Surrogate-model predictions

Q: What does ML-predicted r2SCAN+rVV10 give for the Er(10$\bar{1}$0) (P6$_3$/mmc)/FeB(110) (Pnma) interface?
A: The W$_{sep}$ is 3.5 J/m².

Task: estimate the ML-predicted r2SCAN+rVV10 result for the FeB(210) (Pnma)/PrH$_2$(110) (Fm$\bar{3}$m) interface.
Answer: W$_{sep}$ 2 J/m²

Q: What does ML-predicted r2SCAN+rVV10 give for the NiGe(001) (Pnma)/CuInSe$_2$(101) (I$\bar{4}$2d) interface (remark: this method failed a lab check: work of separation)?
A: The W$_{sep}$ is 1.1 J/m².

Task: estimate the ML-predicted r2SCAN+rVV10 result for the Pt$_3$Te$_4$(0001) (R$\bar{3}$m)/PtAl(100) (P2$_1$3) interface.
Answer: W$_{sep}$ 1.2 J/m²

Q: What does ML-predicted r2SCAN+rVV10 give for Al3Sc(111) on SiO2(0001) (quartz structure) (remark: this method failed a lab check: a work of adhesion's change between two substrates)?
A: The W$_{sep}$ is 0.3 J/m².

Q: What does ML-predicted r2SCAN+rVV10 give for the NdS(100) (Fm$\bar{3}$m)/RuSi(100) (P2$_1$3) interface (remark: this method failed a lab check: work of separation)?
A: The W$_{sep}$ is 2.2 J/m².

Task: estimate the ML-predicted r2SCAN+rVV10 result for P63/mmc Ti(10-10) on Pm-3m MgAu(100).
Answer: W$_{sep}$ 3.3 J/m²

Task: estimate the ML-predicted r2SCAN+rVV10 result for the Ti$_3$InN(111) (Pm$\bar{3}$m)/ZrCl$_2$(0001) (R3m) interface (remark: this method failed a lab check: work of separation).
Answer: W$_{sep}$ 0.3 J/m²